Estimates for ideal, clean interfaces

ML-estimated r²SCAN+rVV10 predicts that Al(111) on CaCO3(0001) (remark: this method failed a lab check: work of separation) has a work of separation W_sep of 0.5 J m⁻².
ML-estimated r²SCAN+rVV10 predicts that YB2(10-11) on rhombohedral Al2O3(0001) (remark: this method failed a lab check: work of separation) has a work of separation W_sep of 1.87 J m⁻².
ML-estimated r²SCAN+rVV10 predicts that MoB(001) on RuO2(101) has a work of separation W_sep of 2.98 J m⁻².
ML-estimated r²SCAN+rVV10 gives CuAu(001) on ScSe(100) a work of separation W_sep of 1.57 J m⁻².
ML-estimated r²SCAN+rVV10 predicts that Zr2InN(0001) on YCo5(0001) has a work of separation W_sep of 4.66 J m⁻².
ML-estimated r²SCAN+rVV10 predicts that NbRh3(110) on hexagonal MoTe2(0001) (remark: this method failed a lab check: work of separation) has a work of separation W_sep of 1.71 J m⁻².
ML-estimated r²SCAN+rVV10 gives YB4(001) on ScN(100) (remark: this method failed a lab check: work of separation) a work of separation W_sep of 2.65 J m⁻².
ML-estimated r²SCAN+rVV10 predicts that IrO2(100) on BaMg2P2(0001) (remark: this method failed a lab check: work of separation) has a work of separation W_sep of 1.7 J m⁻².
ML-estimated r²SCAN+rVV10 gives monoclinic Ga2O3(100) on SrZn2As2(10-11) a work of separation W_sep of 0.57 J m⁻².
ML-estimated r²SCAN+rVV10 predicts that PdCoO2(01-12) on Ti3InN(100) has a work of separation W_sep of 3.6 J m⁻².
ML-estimated r²SCAN+rVV10 predicts that P4/mbm Mo3B2(100) on I4/mmm OsAl2(001) (remark: this method failed a lab check: work of separation) has a work of separation W_sep of 4.38 J m⁻².
ML-estimated r²SCAN+rVV10 gives Cr3C(001) on HfSe2(0001) (remark: this method failed a lab check: work of separation) a work of separation W_sep of 1.73 J m⁻².
ML-estimated r²SCAN+rVV10 gives CaF2(111) on SnTe(100) a work of separation W_sep of 0.25 J m⁻².
ML-estimated r²SCAN+rVV10 predicts that Pm-3m VTc(110) on Fd-3m ScNi2(110) has a work of separation W_sep of 4.62 J m⁻².
ML-estimated r²SCAN+rVV10 gives Ru2B3(10-12) on NaInS2(10-14) (remark: this method failed a lab check: work of separation) a work of separation W_sep of 1.29 J m⁻².
ML-estimated r²SCAN+rVV10 predicts that V3Si(110) on Ag2GeO3(001) (remark: this method failed a lab check: work of separation) has a work of separation W_sep of 4 J m⁻².